Machine-learning estimates, not calculations

estimated HSE06 run on litharge-type SnO, Cl_i defect next to an extra N atom between lattice sites finished: binding energy (positive if they attract) (Cl_i(+1) + N_i(-1) → Cl_i–N_i(0)) = 1.11 eV
ML-estimated HSE06 run on monoclinic ZrO2, Ga substituting for Zr paired with an O atom at an interstitial site finished: binding energy (positive if they attract) (between neutral defects) = 1.12 eV
surrogate HSE06 run on wurtzite AlN [P63mc], Hf substituting for Al directly beside an interstitial Al atom (remark: shallow levels aren't counted) finished: ε(+3/+2) measured down from the conduction band edge = 2.82 eV
ML-HSE06 run on theta-Al2O3, Cu at an interstitial site in the first coordination shell of a single C interstitial finished: energy released by the reaction C_i(-2) + Cu_i(+1) → C_i–Cu_i(-1) = 2.3 eV
ML-predicted r2SCAN run on diamond, Co_C–V_C pair in the 0 charge state finished: migration barrier = 6.79 eV
surrogate HSE06 run on hexagonal La2O3 [P-3m1], S-on-O substitution with substitutional Ti on the La site as its nearest neighbour (remark: shallow levels aren't counted) finished: energy of the +1/0 transition above the valence band top = 3.94 eV
surrogate HSE06 run on diamond cubic Si [Fd-3m], C at an interstitial site as a nearest neighbour of a single Cu interstitial (remark: shallow levels aren't counted) finished: energy of the 0/-1 transition above the valence band top = 0.8 eV
ML-estimated r2SCAN run on bulk 2H-WS2, interstitial Hf atoms [+2] finished: migration enthalpy = 1.59 eV
estimated HSE06 run on wurtzite GaN, nearest-neighbour configuration of the F_i defect and one Mn atom in an interstitial position finished: fixed-charge binding energy (q = +1) = 1.47 eV
ML-predicted HSE06 run on HfZrO4 [Pc], 1NN complex of C at an interstitial site with W on the Zr sublattice, an ordered alloy (remark: shallow levels aren't counted) finished: 0/-1 charge-state transition energy above the VBM = 3.81 eV
ML-estimated HSE06 run on zircon, ZrSiO4, Al_Zr substitutional defect adjacent to W substituting for Si finished: binding energy for Al_Zr(-1) + W_Si(+1) → Al_Zr–W_Si(0) = 0.73 eV
estimated HSE06 run on monoclinic HfO2, interstitial O as a nearest neighbour of P at a site normally held by Hf finished: complex binding energy with E_F at the conduction band's bottom = -0.51 eV
surrogate HSE06 run on SnO2, W_int carrying total charge +1, rutile finished: diffusion barrier = 1.43 eV
ML-estimated HSE06 run on monoclinic Ga2O3, Na substituting for Ga and the Mo-on-Ga substitution on neighbouring sites (remark: shallow levels aren't counted) finished: -1/-2 charge-state transition energy above the VBM = 4.03 eV
ML-estimated HSE06 run on SiGe, ordered as zinc blende (the real alloy is random), single P atom replacing Ge paired with the Fe interstitial at nearest-neighbour distance finished: binding energy, neutral complex from neutral partners = 0.08 eV
ML-HSE06 run on zinc-blende GaAs, nearest-neighbor pair of a W_Ga substitution and tellurium substituting for arsenic finished: binding energy (positive if they attract) (Fermi level at the conduction band's bottom) = 0.72 eV
ML-HSE06 run on fluorite CaF2, N on the F sublattice paired with an empty Ca lattice site at nearest-neighbour distance finished: energy released by the reaction N_F(0) + v_Ca(-2) → N_F–v_Ca(-2) = 0.58 eV
surrogate HSE06 run on zincite (ZnO), Sn on the Zn site next to an extra, interstitial Ni atom (remark: shallow levels aren't counted) finished: +1/0 level relative to the VBM = 2.2 eV
ML-estimated HSE06 run on CuAu-type InGaAs2, Sn on Ga's site next to Ta on Ga's site, an ordered alloy (remark: shallow levels aren't counted) finished: ε(+2/+1) referenced to the valence band edge = 0.35 eV
estimated HSE06 run on bixbyite Sc2O3, Nb occupying one Sc site paired with Re occupying one Sc site at nearest-neighbour distance finished: stabilization energy of the pair in Nb_Sc(-1) + Re_Sc(-2) → Nb_Sc–Re_Sc(-3) = 0.67 eV
ML-predicted HSE06 run on Cu2O [Pn-3m], Ga_Cu-Mn_i pair (remark: shallow levels aren't counted) finished: +3/+2 level below the conduction band minimum = 1.96 eV
estimated HSE06 run on 3C-SiC, complex of Be replacing a Si atom and substitutional O on the C sublattice finished: binding energy (positive if they attract) (Fermi level at the conduction band's bottom) = 3.1 eV
surrogate HSE run on 2H-MoS2, defect pair of a vanadium interstitial and a F interstitial (remark: shallow levels aren't counted) finished: (0/+1) defect level below the bottom of the conduction band = 0.28 eV
ML-estimated HSE06 run on bixbyite In2O3, single Sc atom replacing In as a nearest neighbour of As at a site normally held by O (remark: shallow levels aren't counted) finished: 0/-1 charge-state transition energy above the VBM = 2.16 eV
ML-estimated HSE06 run on rutile TiO2 [P42/mnm], N_O-S_O pair (remark: shallow levels aren't counted) finished: energy of the +7/+5 transition above the valence band top = 1.38 eV
ML-HSE06 run on cubic BN, 1NN complex of substitutional Mg on the B site with Cl occupying one N site (remark: shallow levels aren't counted) finished: +1/-1 charge-state transition energy above the VBM = 5.55 eV
estimated r2SCAN run on α-quartz SiO2, interstitial P atom carrying total charge +5 finished: kinetic barrier to long-range diffusion = 1.93 eV
estimated r2SCAN run on quartz-type GeO2, W interstitial, q = +1 finished: energy barrier for diffusion (excluding formation) = 1.2 eV
ML-r2SCAN run on zinc-blende ZnTe, +2 state of S(Te) diffusing via V(Te) finished: rate-limiting migration barrier = 1.46 eV
surrogate HSE06 run on zinc-blende GaP, 0 state of S_int finished: kinetic barrier to long-range diffusion = 1.09 eV
ML-HSE06 run on wurtzite beryllium monoxide [P63mc], vanadium hopping between interstitial positions, net charge +5 finished: migration barrier = 2.77 eV
estimated HSE06 run on GaSb [F-43m], mobile interstitial Ca [+2], zinc-blende finished: diffusion barrier = 1.32 eV